These calculated values have been blurred a little, so none is exact

When Mg incorporated on the Ga sublattice complexed with Ca incorporated on the Ga sublattice (Mg_Ga–Ca_Ga) in gallium mononitride (GaN) is calculated with approximate HSE06, the binding energy (positive if they attract) (Ca_Ga(0) + Mg_Ga(0) → Ca_Ga–Mg_Ga(0)) is 0.64 eV.